# Learned estimates of DFT results

When C11H12N2O4Se in P-1 is calculated with ML-r²SCAN+rVV10, the hole mass is 7.1 m_e.
We ran ML-r2SCAN meta-GGA on the interface between Cr₃Sb and a-SiO₂ (remark: a learned potential made the glass; this method failed a lab check) and found that its effective work function is 4.32 eV.
We ran ML-r²SCAN+rVV10 on neutral V_{Au} in AuBi₆S₉ in C2/m (Au-rich conditions) and found that its defect formation energy is -0.22 eV.
When amorphous Zn47In43Sn10 oxide is calculated with ML-r²SCAN+rVV10 (remark: a learned potential made the glass), the density is 6.38 g/cm³.